Estimates, from a fitted model

Table. ML-estimated linear thermal expansivity [10⁻⁶ K⁻¹].
MgGeAs₂: 5.2
Pt₀.₉₆Rh₀.₀₄ (No. 225): 9.0
Mg₀.₉₆Cd₀.₀₄Ag₀.₉₅As: 18.4
AlAg₁₀As₃Se₁₁: 17.1
Cd2Ge: 18.5
Mg₂InCuSe₄: 7.2
Cd3S2Br2: 18.8
Sm₂Si₄Ni: 11.4
B₆S: 5.8
Pbam Lu4Ga5S13: 9.7
Ca2.82Ag0.18Sb2Ge3O12: 9.6
NdN₂: 11.9
K2Co2O3: 20.3
Ti₀.₉₅V₀.₀₅O₂: 7.5
AsCu₂S₇V: 13.3
Mg₃Ni₄TeC₆O₂₂: 12.2
CuZrO₃: 6.6
Mn₀.₉₁Zn₀.₀₉O: 12.2
Au₃As₂: 15.0
Y₂Ge₄O₁₁: 5.8
Pt₀.₈₉Pd₀.₁₁: 9.1